1. tetragonal MoPd5Au2 (111) (I4/mmm): ML-r²SCAN work function 4.82 eV